Machine-learning estimates, not calculations

compound	functional	work of separation (WoS) [J/m²]
Fm-3m HgPo(110) on P63/mmc Tl(10-11)	ML-estimated r2SCAN+rVV10	1
tetragonal PdHg(110) on a MoSi2-type TaNi2(001) substrate	ML-estimated r2SCAN+rVV10	3